Surrogate-model predictions

Task: estimate the ML-r2SCAN+rVV10 result for a film of Ta(100) [Im-3m] on TmTl(110) [Pm-3m].
Answer: work of separation 2.8 J/m²

Task: estimate the ML-r2SCAN+rVV10 result for CuAu(101) on Bi2O3(−101) (bismite structure) (remark: this method failed a lab check: a work of adhesion's change between two substrates).
Answer: work of separation 0.9 J/m²

Q: What does ML-r2SCAN+rVV10 give for a Bi(0001) coating on MoN(10−11) (remark: this method has passed no lab check, and failed one on pairs that react)?
A: The work of separation is 1.4 J/m².

Q: What does ML-r2SCAN+rVV10 give for a film of Na(111) [Im-3m] on ScF3(110) [Pm-3m] (remark: this method failed a lab check: work of separation)?
A: The work of separation is 0.6 J/m².

Task: estimate the ML-r2SCAN+rVV10 result for P63/mmc Nb2AlC(10-10) on P63/mmc Tc(10-10).
Answer: work of separation 3.3 J/m²

Task: estimate the ML-r2SCAN+rVV10 result for a film of Ti2AlN(0001) [P63/mmc] on Cs2S3(110) [Cmc21] (remark: this method failed a lab check: work of separation).
Answer: work of separation 1.4 J/m²

Task: estimate the ML-r2SCAN+rVV10 result for P63/mmc Nb2GaC(10-10) on F-43m LuNiSb(110) (remark: this method failed a lab check: work of separation).
Answer: work of separation 2 J/m²

Q: What does ML-r2SCAN+rVV10 give for P63/mmc Pt2Si3(0001) on Fm-3m MgSe(100) (remark: this method failed a lab check: work of separation)?
A: The work of separation is 0.8 J/m².

Task: estimate the ML-r2SCAN+rVV10 result for a film of LiRhO2(10-14) [R-3m] on SrGa4O7(100) [C2/c].
Answer: work of separation 2.1 J/m²

Q: What does ML-r2SCAN+rVV10 give for a film of MgAl2Se4(0001) [R-3m] on Bi2Te3(0001) [R-3m]?
A: The work of separation is 0.2 J/m².

Q: What does ML-r2SCAN+rVV10 give for a film of LaTe(100) [Fm-3m] on SiC2N4(110) [Pn-3m] (remark: this method failed a lab check: work of separation)?
A: The work of separation is 0.7 J/m².

Task: estimate the ML-r2SCAN+rVV10 result for a film of BaZnF4(010) [Cmc21] on K2SnCl6(110) [Fm-3m].
Answer: work of separation 0.2 J/m²